Estimates for ideal, clean interfaces

Formula	Functional	Remark	Work of separation [J m⁻²]
orthorhombic Ir2Si(100)/cubic V(110) interface	ML-predicted r2SCAN+rVV10	-	5.98
cubic PrCd(111)/rhombohedral PtCoO2(0001) interface	ML-predicted r2SCAN+rVV10	-	4.72
hexagonal Zr(10-11)/hexagonal RhTe(10-11) interface	ML-predicted r2SCAN+rVV10	-	3.98
Pm-3m SmRh(100) on Fm-3m TbN(100)	ML-predicted r2SCAN+rVV10	this method failed a lab check: work of separation	2.95
hexagonal Zr(10-10)/rhombohedral Ba2PCl(0001) interface	ML-predicted r2SCAN+rVV10	this method failed a lab check: work of separation	0.9
tetragonal Nb3B2(110)/tetragonal BAsO4(100) interface	ML-predicted r2SCAN+rVV10	this method failed a lab check: work of separation	4.12
cubic TiN(100)/hexagonal YCu5(10-10) interface	ML-predicted r2SCAN+rVV10	-	1.54
cubic ThP(100)/hexagonal AlTi4N3(0001) interface	ML-predicted r2SCAN+rVV10	-	2.91
cubic NiMnSb(110)/tetragonal TaMoN(001) interface	ML-predicted r2SCAN+rVV10	-	1.84
cubic TiC(100)/trigonal SrMg2As2(10-11) interface	ML-predicted r2SCAN+rVV10	this method failed a lab check: work of separation	0.7
rhombohedral PtTe(0001)/orthorhombic Ge2ON2(010) interface	ML-predicted r2SCAN+rVV10	this method failed a lab check: work of separation	0.51
tetragonal TiAl(101)/tetragonal WB(001) interface	ML-predicted r2SCAN+rVV10	-	4.38
trigonal CaZn2As2(10-11)/trigonal Nd2O2Se(01-11) interface	ML-predicted r2SCAN+rVV10	-	1.05
F-43m BeS(111)A on Fm-3m CaF2(111)	ML-predicted r2SCAN+rVV10	-	0.76
Pm-3m BaMoO3(100) on Fm-3m LaH2(111)	ML-predicted r2SCAN+rVV10	-	2.1
cubic Cu(110)/monoclinic Nb2Se3(10-1) interface	ML-predicted r2SCAN+rVV10	-	1.42
rhombohedral InSe(0001)/4H SiC(0001)B interface	ML-predicted r2SCAN+rVV10	-	0.58
hexagonal Re(0001)/cubic DyH2(111) interface	ML-predicted r2SCAN+rVV10	-	2.86
cubic Ti3AlN(110)/tetragonal AgLaOS(102) interface	ML-predicted r2SCAN+rVV10	this method failed a lab check: work of separation	2.98
P-3m1 HfS2(0001) on Immm Li2PdO2(001)	ML-predicted r2SCAN+rVV10	-	0.44
cubic BaMoO3(100)/hexagonal LaGa2(10-11) interface	ML-predicted r2SCAN+rVV10	-	2.01
tetragonal Cu2ZnSiTe4(001)/tetragonal Ba2CaWO6(110) interface	ML-predicted r2SCAN+rVV10	-	1.03
interface between Ce(001) and LaGaO3(010) (orthorhombic perovskite structure)	ML-predicted r2SCAN+rVV10	this method failed a lab check: a work of adhesion's change between two substrates	3.75
trigonal SrMg2Sb2(0001)/trigonal MgBr2(0001) interface	ML-predicted r2SCAN+rVV10	-	0.24